Estimates, from a fitted model

# ML-estimated dielectric constant; ML-estimated hardness [GPa]; ML-estimated electronic dielectric constant; ML-estimated total thermal conductivity [W/mK]; ML-estimated volume per atom [Å³]
Mn2FeTeO6: 19 8 4.83 3.4 11.20
Mg0.9Ca0.1O: 11 9 3.06 11 9.81
KP5Ni2O15 (space group #7): 5.5 6.5 2.47 3.0 13.37
Ba2DyTaCe0.0144Sm0.0036O6.036 (space group #225): 36 8.0 4.30 3.0 15.20
MgTi5Ga6Fe2O22: 21 9 4.41 2.9 10.83
CeMnNbO6: 30 8 5.5 2.5 12.33
BaP2La2O9: 12 5.8 3.28 2.6 13.92
Na2MnGe2Cl12: 5.3 1.0 2.87 1.0 26.7
NdTiNbO6 (space group #62): 39 7.3 4.96 2.0 12.73
phosphorus(V) chloride (PCl5): 4.3 0.66 3.29 1.2 28.0
Ca3MgTa4Mo2O20: 19 6.5 4.24 2.1 12.16
HoPtTaO6: 18 9 5.1 3.7 12.11
Bi4CCl6O: 23 1.0 5.6 0.61 26.1
Sr7SmTa3PdO18: 22 8 4.15 1.3 14.12
KAg2H4S2NO8: 6.7 1.2 2.72 0.57 12.22
Ca3Zn2Si3H2O12: 9 6.6 2.85 2.0 11.45